# A fitted model's guesses (not first-principles results)

According to ML-DFT-r2SCAN, orthorhombic Li₃LaAs₂ (space group Pbcn) has a CBM effective mass of 0.5 m₀.
At the ML-r²SCAN+U level, MgNiPt2O6 (space group R3) shows a CBM effective mass of 2.2 m₀.
At the ML-r²SCAN, without spin-orbit coupling, over all directions level, orthorhombic CsFeSe₂ (space group Immm) shows a CBM effective mass of 4 m₀.
At the ML-r²SCAN+rVV10 level, triclinic C₆H₈GdNO₉Se (space group P1̄) shows a CBM effective mass of 11 m₀.
At the ML-r²SCAN+U level, monoclinic Sr₆Cr₃In₃Ga₂O₁₈ (space group Cm) shows a CBM effective mass of 0.5 m₀.
At the ML-r²SCAN+rVV10 level, LiScS2 (space group R-3m) shows a CBM effective mass of 0.6 m₀.
At the ML-DFT-r2SCAN level, monoclinic Y₂SbO₅ (space group C2) shows a CBM effective mass of 1.4 m₀.
According to ML-HSE06 with spin-orbit coupling where it matters, over all directions, orthorhombic monocalcium aluminate (space group Pnma) has a CBM effective mass of 0.8 m₀.
At the ML-r²SCAN+U level, orthorhombic RbBaMnO₄ (space group Pnma) shows a CBM effective mass of 5 m₀.
According to ML-DFT-r2SCAN, monoclinic GaBiS₃ (space group Cm) has a CBM effective mass of 0.4 m₀.
According to ML-DFT-r2SCAN, tetragonal LiPbBrF₂ (space group P4mm) has a CBM effective mass of 0.5 m₀.
According to ML-DFT-r2SCAN, monoclinic Mg₂SnAlN₃ (space group P2₁/c) has a CBM effective mass of 0.6 m₀.
At the ML-r²SCAN+rVV10 level, Cs4Na3KH8 (space group P-6m2) shows a CBM effective mass of 0.6 m₀.
According to ML-r²SCAN+rVV10, monoclinic Ca₃MgSb₂H₂ (space group C2/m) has a CBM effective mass of 0.6 m₀.
According to ML-r²SCAN+rVV10, tetragonal Rb₂ZrFBr₅ (space group I4mm) has a CBM effective mass of 1.9 m₀.
According to ML-r²SCAN+rVV10, monoclinic C₈H₁₅F₃N₂O₄ (space group P2₁) has a CBM effective mass of 8 m₀.
According to ML-DFT-r2SCAN, cubic Ca₃CdCuO₅ (space group P2₁3) has a CBM effective mass of 7 m₀.
At the ML-DFT-r2SCAN level, rhombohedral SrSiF (space group R3̄m) shows a CBM effective mass of 0.4 m₀.
According to ML-DFT-r2SCAN, monoclinic MgPNS₂ (space group P2₁/c) has a CBM effective mass of 1.2 m₀.
At the ML-DFT-r2SCAN level, Li12MgTiAlP7 (space group Pnma) shows a CBM effective mass of 1.6 m₀.
According to ML-DFT-r2SCAN, CaZnGe2N4 (space group Cmcm) has a CBM effective mass of 0.24 m₀.
According to ML-r²SCAN+rVV10, triclinic P₂₆H₂₀As₂O₄S₄ (space group P1̄) has a CBM effective mass of 2.7 m₀.
At the ML-r²SCAN+U level, monoclinic KMn₆(P₃O₁₀)(P₂O₇)₂ (space group P2₁/m) shows a CBM effective mass of 0.5 m₀.
At the ML-r²SCAN+rVV10 level, rhombohedral Rb₄PtP₂ (space group R3̄m) shows a CBM effective mass of 1.9 m₀.
At the ML-DFT-r2SCAN level, triclinic C₂₁H₁₆O₂S (space group P1) shows a CBM effective mass of 7 m₀.
At the ML-DFT-r2SCAN level, monoclinic RbKCd₃O₄ (space group Cm) shows a CBM effective mass of 0.27 m₀.
At the ML-r²SCAN+rVV10 level, triclinic AgC₂N₂H₄S (space group P1̄) shows a CBM effective mass of 1.1 m₀.
At the ML-r²SCAN+rVV10 level, orthorhombic Fr₂CoC₂ (space group Cmcm) shows a CBM effective mass of 0.7 m₀.
At the ML-r²SCAN+rVV10 level, triclinic CaHoVTc₂O₁₂ (space group P1̄) shows a CBM effective mass of 5 m₀.
At the ML-DFT-r2SCAN level, Au3Si4P4H (space group R3m) shows a CBM effective mass of 0.23 m₀.
According to ML-DFT-r2SCAN, CsK2Te6As5 (space group I-4m2) has a CBM effective mass of 0.4 m₀.
At the ML-r²SCAN+rVV10 level, orthorhombic BaSc₂Se₄ (space group Pnma) shows a CBM effective mass of 0.6 m₀.